Calculated results with some random noise added

## hexagonal La2O3 (space group P-3m1), Si_La-V_O complex
approximate HSE06 results
transition level above valence band (+2/+1): 3.71 eV

## HfO2 (space group Pca21), nearest-neighbor pair of a silicon atom occupying a hafnium site and substitutional scandium on the hafnium sublattice
approximate HSE06 results
fixed-charge binding energy (q = 0): 0.76 eV

## h-BN (space group P63/mmc), C_N-C_N pair
approximate HSE06 results
ε(-1/-2) measured down from the conduction band edge: 1.79 eV

## α-quartz SiO2, B on the Si site paired with B replacing a Si atom
approximate HSE06 results
stabilization energy of the pair in B_Si(-1) + B_Si(-1) → B_Si–B_Si(-2): -1.22 eV

## ZrSiO4 (space group I41/amd), F_O-V_O pair
approximate HSE06 results
remark: the host may rearrange around F_O(-1)
binding energy of the complex formed via F_O(-1) + v_O(-1) → F_O–v_O(-2): 0.9 eV

## α-Al2O3, complex of N at a site normally held by O and a single C atom replacing O at nearest-neighbour separation
approximate HSE06 results
binding energy of the complex formed via C_O(0) + N_O(-1) → C_O–N_O(-1): 0.89 eV

## monoclinic ZrO2 (space group P21/c), nearest-neighbour pair of a single Mg atom replacing Zr and a single Al atom replacing Zr
approximate HSE06 results
remark: the host may rearrange around Al_Zr–Mg_Zr(+2); the host may rearrange around Al_Zr(+1); the host may rearrange around Mg_Zr(+2)
pair binding energy for a Fermi level at the host's own trapped hole's level: 0.71 eV

## wurtzite AlN, first-neighbour pair formed by Li substituting for Al and a single Li atom replacing Al
approximate HSE06 results
remark: Li_Al–Li_Al can rearrange into a lower defect
charge transition level (-2/-3) below the conduction band minimum: 3.84 eV

## Ga2O3 (space group C2/m), Ge interstitial in the +2 charge state, β-phase
approximate HSE06 results
activation energy for migration (along [0 1 0]): 0.71 eV

## cuprite Cu2O, N on O's site next to N on O's site
approximate HSE06 results
pair binding energy for a Fermi level at the valence band's top: -0.08 eV

## cubic BAs (space group F-43m), complex of the As vacancy and a H interstitial
approximate HSE06 results
remark: v_As–H_i can rearrange into a lower defect; v_As(+1) can rearrange into a lower defect
stabilization energy of the pair in v_As(+1) + H_i(0) → v_As–H_i(+1): 3.12 eV

## cubic CdTe, As atom occupying a Te site paired with an As atom occupying a Te site
approximate HSE06 results
pair binding energy (As_Te(-1) + As_Te(-1) → As_Te–As_Te(-2)): 0.19 eV

## silicon, Ge occupying one Si site with C at an interstitial site as its nearest neighbour
approximate HSE06 results
neutral complex dissociation energy: -0.13 eV

## SiC, Hf_i(0), 4H
approximate r2SCAN results
remark: The lowest form's or the saddle's largest moves, in the smaller cell and then in HSE06, add up to over 0.8 Å, so HSE06's value is less sure
migration barrier (within the (0 0 1) plane): 2.05 eV

## zinc-blende GaAs, As_Ga substitution next to interstitial hydrogen
approximate HSE06 results
neutral-state association energy: 1.44 eV

## HfZrO4 (space group Pc), titanium replacing a hafnium atom beside a scandium atom occupying a hafnium site, an ordered alloy
approximate HSE06 results
remark: the host may rearrange around Sc_Hf–Ti_Hf(+1)
energy lowering upon pairing, Sc_Hf(0) + Ti_Hf(+1) → Sc_Hf–Ti_Hf(+1): 0.42 eV

## B4 ZnO, Cl occupying one O site directly beside the In_Zn substitutional defect
approximate HSE06 results
energy gain upon Cl_O(+1) + In_Zn(+1) → Cl_O–In_Zn(+2): -0.86 eV

## wurtzite GaN, S on N's site next to interstitial N
approximate HSE06 results
remark: the host may rearrange around S_N–N_i(+2)
association energy for S_N(+1) + N_i(+1) → S_N–N_i(+2): -2.12 eV

## tetragonal SrTiO3 (space group I4/mcm), Mg atom occupying a Ti site paired with substitutional Sc on the Ti sublattice
approximate HSE06 results
remark: sensitive to the host's soft mode; the perfect host can distort, which the reference lacks; Mg_Ti–Sc_Ti(0) has rearranged away from the named sites; the host may rearrange around Mg_Ti–Sc_Ti(0); the host may rearrange around Mg_Ti(0)
binding energy (positive if they attract) (Mg_Ti(0) + Sc_Ti(-1) + h⁺ → Mg_Ti–Sc_Ti(0)): -0.02 eV

## bixbyite Y2O3, single H interstitial in the first coordination shell of the Zr-on-Y substitution
approximate HSE06 results
E_B (neutral): 3.43 eV

## GaSb (space group F-43m), interstitial Hf diffusion, zinc-blende, charge +1, unpaired electrons: 3
approximate r2SCAN results
remark: If the spin changes on the way, to 1 unpaired electrons, the barrier in r2SCAN could be as low as 1.19 eV
migration enthalpy (in all three dimensions): 1.6 eV

## β-Si3N4, C on N's site next to O on N's site
approximate HSE06 results
association energy for C_N(+1) + O_N(+1) → C_N–O_N(+2): -0.62 eV

## SnO2, interstitial Ni atoms with charge +2, rutile, unpaired electrons: 2
approximate r2SCAN results
remark: By the program's test, r2SCAN's top is a crossing of two electronic states, and not a smooth saddle
long-range migration barrier (along [0 0 1]): 1.15 eV

## crystalline InGaZnO4, with Ga and Zn ordered in rows, vacant In site beside Li in place of one Zn atom
approximate HSE06 results
remark: Li_Zn–v_In can rearrange into a lower defect
complex binding energy, Li_Zn(-1) + v_In(-2) → Li_Zn–v_In(-3): -0.55 eV